According to ML-r2SCAN+rVV10, In14SnGe8S30 in Pm has a Debye temperature from the mean phonon frequency of 356 K.

According to ML-r2SCAN+U, AlTiThO<sub>6</sub> in P4<sub>2</sub>nm has a Debye temperature from the mean phonon frequency of 713 K.

At the ML-r2SCAN level, CaSc<sub>7</sub>Si<sub>6</sub> in Pnma shows a Debye temperature from the mean phonon frequency of 436 K.

According to ML-r2SCAN, CsRa<sub>2</sub>Au<sub>3</sub>I<sub>4</sub>O<sub>16</sub> in P-1 has a Debye temperature from the mean phonon frequency of 588 K.

At the ML-r2SCAN+rVV10 level, Mg3Be4Te7 in P21 shows a Debye temperature from the mean phonon frequency of 425 K.

At the ML-r2SCAN level, B<sub>2</sub>TeO<sub>6</sub> in P-31m shows a Debye temperature from the mean phonon frequency of 1137 K.

At the ML-r2SCAN level, Zr14S5 in Pnma shows a Debye temperature from the mean phonon frequency of 359 K.

At the ML-r2SCAN level, GeTa<sub>2</sub>O<sub>6</sub> in Cc shows a Debye temperature from the mean phonon frequency of 685 K.

According to ML-r2SCAN, YO<sub>2</sub> in Pmmn has a Debye temperature from the mean phonon frequency of 650 K.

According to ML-r2SCAN+U, Fe4As2O9 in P321 has a Debye temperature from the mean phonon frequency of 672 K.

At the ML-r2SCAN+rVV10 level, KAlGe in P6<sub>3</sub>mc shows a Debye temperature from the mean phonon frequency of 335 K.

According to ML-r2SCAN, BaMoO<sub>4</sub> in P2<sub>1</sub>/c has a Debye temperature from the mean phonon frequency of 653 K.

At the ML-r2SCAN+U level, Cs<sub>3</sub>CoF<sub>5</sub> in I4/mcm shows a Debye temperature from the mean phonon frequency of 312 K.

According to ML-r2SCAN+rVV10, AgCuCdSiSe<sub>4</sub> in I-4 has a Debye temperature from the mean phonon frequency of 301 K.

At the ML-r2SCAN level, Ge<sub>2</sub>Pd<sub>3</sub>Au<sub>32</sub>SeS<sub>23</sub> in Pbam shows a Debye temperature from the mean phonon frequency of 312 K.

At the ML-r2SCAN+rVV10 level, Mg<sub>4</sub>SnO<sub>5</sub> in P2<sub>1</sub>/c shows a Debye temperature from the mean phonon frequency of 672 K.

According to ML-r2SCAN, La<sub>2</sub>CdN<sub>3</sub> in Immm has a Debye temperature from the mean phonon frequency of 443 K.

At the ML-r2SCAN+rVV10 level, Cs3K3SrI8 in Ima2 shows a Debye temperature from the mean phonon frequency of 132 K.

According to ML-r2SCAN, DyCd<sub>2</sub>O<sub>4</sub>I in P4/mmm has a Debye temperature from the mean phonon frequency of 486 K.

According to ML-r2SCAN, Ni<sub>6</sub>Ge<sub>2</sub>Sb in P-62m has a Debye temperature from the mean phonon frequency of 337 K.

At the ML-r2SCAN+U level, SrVP<sub>2</sub>O<sub>8</sub> in P2<sub>1</sub>/c shows a Debye temperature from the mean phonon frequency of 938 K.

According to ML-r2SCAN, Y<sub>2</sub>OS<sub>2</sub> in C2/m has a Debye temperature from the mean phonon frequency of 458 K.

According to ML-r2SCAN+rVV10, Ag<sub>3</sub>TaTe<sub>2</sub>O<sub>2</sub> in Cmm2 has a Debye temperature from the mean phonon frequency of 357 K.

At the ML-r2SCAN+rVV10 level, CsGeH in P2<sub>1</sub>/m shows a Debye temperature from the mean phonon frequency of 745 K.